Compound  Method  Remark  Result
GaSb0.9375As0.0625/Al0.6875In0.3125Sb on a (001) Al0.0625Ga0.9375Sb substrate  ML-HSE06 + SOC  this method failed a lab check  barrier height for holes going from GaAs0.0625Sb0.9375 to In0.3125Al0.6875Sb 0.18 eV
Al0.1875Ga0.8125As0.125Sb0.875/In0.0625Ga0.9375Sb on GaSb(001)  ML-HSE06 + SOC  this method failed a lab check  barrier height for holes going from Al0.1875Ga0.8125As0.125Sb0.875 to In0.0625Ga0.9375Sb -0.13 eV
Cd0.625Zn0.375Se/MgTe0.6875S0.3125 on a (001) GaSb substrate  ML-HSE06 + SOC  this method failed a lab check  barrier height for holes going from Zn0.375Cd0.625Se to MgS0.3125Te0.6875 -0.05 eV
In0.6875Al0.3125P/Al0.4375Ga0.5625As0.5P0.5 on GaAs(001)  ML-HSE06 + SOC  this method failed a lab check  barrier height for holes going from In0.6875Al0.3125P to Al0.4375Ga0.5625As0.5P0.5 -0.16 eV
Ga0.9375Al0.0625Sb/In0.625Al0.375As0.5Sb0.5 on a (001) InP substrate  ML-HSE06 + SOC  this method failed a lab check  barrier height for holes going from Al0.0625Ga0.9375Sb to In0.625Al0.375As0.5Sb0.5 0.41 eV
Al0.0625Ga0.9375As0.3125P0.6875/In0.875Al0.0625Ga0.0625P on a (001) GaAs0.1875Sb0.8125 substrate  ML-HSE06 + SOC  this method failed a lab check  barrier height for holes going from Al0.0625Ga0.9375As0.3125P0.6875 to In0.875Al0.0625Ga0.0625P 0.43 eV
Al0.9375In0.0625As/Ga0.5625Al0.4375As on a (001) GaAs substrate  ML-HSE06 + SOC  this method failed a lab check  barrier height for holes going from In0.0625Al0.9375As to Al0.4375Ga0.5625As -0.25 eV
GaP0.5625As0.4375/Ga0.125Al0.875As on a (001) GaAs substrate  ML-HSE06 + SOC  this method failed a lab check  barrier height for holes going from GaAs0.4375P0.5625 to Al0.875Ga0.125As 0.35 eV
GaAs/Ga0.9375In0.0625As on a (001) GaAs substrate  ML-HSE06 + SOC  this method failed a lab check  barrier height for holes going from GaAs to In0.0625Ga0.9375As -0.03 eV
Ga0.6875Al0.3125As/AlP0.25As0.75 on a (001) GaAs substrate  ML-HSE06 + SOC  this method failed a lab check  barrier height for holes going from Al0.3125Ga0.6875As to AlAs0.75P0.25 0.50 eV
Ge0.15625Si0.84375/Ge0.65625Si0.34375 on a (001) Si0.75Ge0.25 substrate  ML-HSE06 + SOC  this method failed a lab check  barrier height for holes going from Si0.84375Ge0.15625 to Si0.34375Ge0.65625 -0.49 eV
Al0.8125Ga0.1875As0.6875P0.3125/In0.0625Ga0.9375P0.625Sb0.375 on a (001) InP substrate  ML-HSE06 + SOC  this method failed a lab check  barrier height for holes going from Al0.8125Ga0.1875As0.6875P0.3125 to In0.0625Ga0.9375P0.625Sb0.375 -0.64 eV
Al0.0625Ga0.9375As0.5Sb0.5/In0.0625Al0.9375As0.5Sb0.5 on GaAs(001)  ML-HSE06 + SOC  this method failed a lab check  barrier height for holes going from Al0.0625Ga0.9375As0.5Sb0.5 to In0.0625Al0.9375As0.5Sb0.5 0.37 eV
Sn/Ge0.09375Si0.90625 on a (001) Ge substrate  ML-HSE06 + SOC  this method failed a lab check  barrier height for holes going from Sn to Si0.90625Ge0.09375 0.62 eV
AlN/Mg0.25Cd0.25Zn0.5O on a (0001) GaN substrate  ML-HSE06 + SOC  this method failed a lab check  barrier height for holes going from AlN to Mg0.25Cd0.25Zn0.5O -0.45 eV
Si/Ga0.8125In0.1875As on a (110) ZnSe substrate  ML-HSE06 + SOC  this method failed a lab check  barrier height for holes going from Si to In0.1875Ga0.8125As -0.18 eV
MgO/Zn0.9375Mg0.0625O on a (0001) ZnO substrate  ML-HSE06 + SOC  this method failed a lab check  barrier height for holes going from MgO to Mg0.0625Zn0.9375O -0.71 eV
Al0.8125Ga0.1875As/InAs0.25P0.75 on Si(001)  ML-HSE06 + SOC  this method failed a lab check  barrier height for holes going from Al0.8125Ga0.1875As to InAs0.25P0.75 -0.33 eV
In0.25Al0.75As/Ge0.21875Si0.78125 on a (001) ZnSe0.875Te0.125 substrate  ML-HSE06 + SOC  this method failed a lab check  barrier height for holes going from Al0.75In0.25As to Si0.78125Ge0.21875 -0.42 eV
Si0.75Ge0.21875Sn0.03125/GaP0.75As0.25 on a (001) GaP substrate  ML-HSE06 + SOC  this method failed a lab check  barrier height for holes going from Si0.75Ge0.21875Sn0.03125 to GaAs0.25P0.75 0.35 eV
In0.4375Ga0.5625As0.4375Sb0.5625/MgSe on a (001) InP substrate  ML-HSE06 + SOC  this method failed a lab check  barrier height for holes going from In0.4375Ga0.5625As0.4375Sb0.5625 to MgSe 2.42 eV
In0.5Al0.5As/In0.8125Al0.1875As0.25P0.75 on In0.25Al0.75As(001)  ML-HSE06 + SOC  this method failed a lab check  barrier height for holes going from In0.5Al0.5As to In0.8125Al0.1875As0.25P0.75 0.16 eV
GaSb0.9375As0.0625/ZnTe on a (001) InP substrate  ML-HSE06 + SOC  this method failed a lab check  barrier height for holes going from GaAs0.0625Sb0.9375 to ZnTe 0.77 eV
In0.75Al0.25P0.9375Sb0.0625/InP0.6875As0.3125 on a (001) InSb substrate  ML-HSE06 + SOC  this method failed a lab check  barrier height for holes going from In0.75Al0.25P0.9375Sb0.0625 to InAs0.3125P0.6875 0.01 eV
In0.125Al0.625Ga0.25As0.3125Sb0.6875/Ga0.125In0.875As on a (001) GaSb substrate  ML-HSE06 + SOC  this method failed a lab check  barrier height for holes going from In0.125Al0.625Ga0.25As0.3125Sb0.6875 to In0.875Ga0.125As 0.19 eV
In0.1875Al0.125Ga0.6875As/Ge on a (110) Si0.25Ge0.75 substrate  ML-HSE06 + SOC  this method failed a lab check  barrier height for holes going from In0.1875Al0.125Ga0.6875As to Ge -0.55 eV
CdSe0.1875S0.8125/AlSb0.5625As0.4375 on a (001) InP substrate  ML-HSE06 + SOC  this method failed a lab check  barrier height for holes going from CdS0.8125Se0.1875 to AlAs0.4375Sb0.5625 -1.43 eV
Ga0.125In0.875As/In0.5625Al0.4375As0.3125Sb0.6875 on a (001) In0.4375Al0.5625Sb substrate  ML-HSE06 + SOC  this method failed a lab check  barrier height for holes going from In0.875Ga0.125As to In0.5625Al0.4375As0.3125Sb0.6875 -0.07 eV
Ga0.5625Al0.4375As/Al0.625In0.375P on a (001) Si substrate  ML-HSE06 + SOC  this method failed a lab check  barrier height for holes going from Al0.4375Ga0.5625As to In0.375Al0.625P 0.63 eV
AlAs/Ga0.1875In0.8125P on a (001) InP substrate  ML-HSE06 + SOC  this method failed a lab check  barrier height for holes going from AlAs to In0.8125Ga0.1875P 0.01 eV
GaAs/In0.6875Al0.125Ga0.1875As0.3125P0.6875 on a (001) InP substrate  ML-HSE06 + SOC  this method failed a lab check  barrier height for holes going from GaAs to In0.6875Al0.125Ga0.1875As0.3125P0.6875 0.47 eV
Hg0.625Cd0.375Se0.125Te0.875/Cd0.5Hg0.5Te on a (110) InSb substrate  ML-HSE06 + SOC  this method failed a lab check  barrier height for holes going from Hg0.625Cd0.375Se0.125Te0.875 to Hg0.5Cd0.5Te 0.02 eV